None of the values below was calculated or measured; each is a machine-learned estimate of what the named method would yield. Some random noise has been added.

The ML-predicted HSE06 data give the association energy (energy released on pairing, with all species neutral) for substitutional Te on the Ge site immediately neighbouring interstitial F in Ge (Fd-3m) as 1.1 eV.
With the ML-predicted HSE06 functional, the neutral-pair binding energy for the nearest-neighbour pair of Re substituting for Si and substitutional Sb on the Si site in silicon works out to 1.47 eV.
The ML-predicted HSE06 number for the total neutral-cluster binding energy of a single Sn3AsV defect in Si (Fd-3m) is 3.7 eV.
The ML-predicted HSE06 prediction for the incremental binding energy (separate cluster and interstitial minus the combined complex, all neutral) of the defect in germanium made by adding an extra O atom between lattice sites to a cluster of one Be substituted next to a vacancy is 2.5 eV.
If ML-predicted HSE06 is used for the nearest-neighbour configuration of Li on the Ge sublattice and In on the Ge sublattice in SiGe (F-43m), the resulting pairing energy (isolated neutral defects minus neutral pair, positive if bound) is 1.0 eV.
The short answer is that the ML-predicted HSE06 pairwise binding energy for a complex of the Cu_i defect and a single Mn interstitial at nearest-neighbour separation in Ge (Fd-3m) (remark: all defects neutral) is 0.59 eV.
In the case of Al-ended γ-LiAlO2-type LiAlO2(101) covered first with 4.8e14 F atoms per square centimetre and then with Pd(111) (remark: this method failed a lab check: a work of adhesion's change between two substrates), the relaxed adhesion energy (work per area to split the interface, minimized over which surface keeps the impurity) from ML-predicted r2SCAN+rVV10 is about 2.1 J/m2.
At the ML-predicted r2SCAN level, the interfacial work of separation (both surfaces relaxed, impurity retained by the one that binds it more strongly) for Os(0001) deposited over 12.6 atoms of H per square nanometre on TaN(10-11) (ε-TaN structure) (remark: not checked against measurements) is 1.6 J/m².
Based on ML-predicted r2SCAN, the segregation energy per atom (most stable interface position minus a position inside the semiconductor) for the Sc interstitial at an interface site in the Y5Ge3/Si(001) stack (remark: an idealized interface) is estimated at -1.8 eV.
Based on ML-predicted r2SCAN, the interfacial segregation energy for a single vanadium interstitial where amorphous Ga0.9Al0.1O1.5 meets Si(001) (remark: an idealized interface; a learned potential made the glass) is estimated at -0.1 eV.
For GaSb (F-43m) with Ti at a site normally held by Ga sitting right next to an interstitial C atom, the neutral complex binding energy expected from ML-predicted HSE06 is about 2.39 eV.
ML-predicted HSE06 predicts the pair binding energy (neutral charge states, negative if unbound) for Si (Fd-3m) with the N_Si substitutional defect sitting right next to the Ni_i defect to be 1.03 eV.
Note that the ML-predicted r2SCAN work of separation for the Pb(111)/molybdenum disilicide-type MoSi2(001) boundary decorated with N at a coverage of 1/3 ML (remark: not checked against measurements) is 0.8 J/m2.
Going by ML-predicted HSE06, the capture energy (drop in energy on adding one neutral interstitial to the neutral cluster) for W at an interstitial site bound to a cluster of one Sn substituted next to a vacancy in germanium should be 2.3 eV.
For the work of separation after relaxation of a film of Ag(111) on ReB2(11-20) (rhenium diboride structure) with O at a dose of 1.1e15 cm^-2 at the interface (remark: this method has passed no lab check, and failed one on pairs that react), ML-predicted r2SCAN+rVV10 yields about 1.19 J/m2.
The ML-predicted r2SCAN+rVV10 prediction for the relaxed work of separation (impurity left on the energetically preferred surface) of a film of Rh(001) on AlF3(10-10) (rhombohedral trifluoride structure) with 10.0 atoms of F per square nanometre at the interface (remark: this method failed a lab check: a work of adhesion's change between two substrates) is about 0.4 J/m2.
What does ML-predicted r2SCAN give for the bulk-to-interface segregation energy of the Cr_i defect at the interface between Ag and SiGe(001) (remark: an idealized interface)? about -0.7 eV.
If you need the neutral complex binding energy for one Na atom adsorbed on the sheet directly beside a single Ta atom replacing Mo in monolayer MoSe2, ML-predicted HSE06 gives 2.01 eV.
